{"compound": "CsSnCl3", "space_group": "R3m", "method": "ML-r2SCAN and r2SCAN+rVV10", "static εr": 13.6}